Estimates, from a fitted model

Columns: ML-estimated band-gap energy [eV]; ML-estimated bulk modulus [GPa]; ML-estimated Debye temperature Θ_D [K]; ML-estimated volume per atom [Å³]
Nb0.01Pb0.99Se, 0.24 52 163 28.7
CaCeGeO5, 3.45 112 443 13.70
FeP3, 0.37 144 659 13.95
C0.0402Ir0.6298Se2, 0.88 86 252 20.2
Be2P6Pb9Se26, 1.70 28.9 158 26.0
Sr2ErTaO6, 4.60 149 428 13.99
Ag1.2Na4.8Sn2Se7, 1.88 23.7 175 27.0
Sr4MnH8SeO12, 3.16 59 369 11.33
I3Ir, 1.47 22.8 127 32.2
TaH8Br5N2O (Cc), 2.69 12.2 174 16.17
EuI0.97Ni0.03Br, 2.96 28.4 150 33.0
Ba3AgNbTe6, 0.94 29.5 158 34.8
Ga1.91Fe0.09O3 (C2/m), 4.16 195 557 10.55
Sr2MnSi2Se6O, 2.98 42.7 223 25.4
Ba2TbInTe5, 1.34 32.4 170 35.6
Fe0.33V0.95Ge0.05Se2, 0.41 67 256 18.86
La0.65Ti1.35N0.66O2.28, 0.75 160 531 12.06
Sr2FeRuO6 (P2_1/c), 1.08 153 438 12.18
TbRb0.15In2.85S6, 1.37 65 261 22.3
Li2In2SnSe6, 2.06 27.6 198 26.5
LiNbSe2, 1.00 74 334 17.80
KSbTe2, 0.50 24.1 163 35.5
Cu2GeSe1.78S1.22, 1.22 71 270 20.3
Ca2Sn0.9Si0.1, 0.85 35.6 261 31.6